# Learned estimates of DFT results for known or invented materials (not calculations)

Calculations on non-crystalline Pb₃₆In₂₁Ge₃₁S₁₂ with ML-r2SCAN+rVV10 (remark: a learned potential made the glass) yield a tensile modulus of 37.5 GPa.
With ML-r2SCAN+rVV10, we obtain for C9H5BrO2 (space group P21) (remark: without LO-TO splitting) a highest-frequency Γ mode without LO–TO splitting of 3051 cm⁻¹.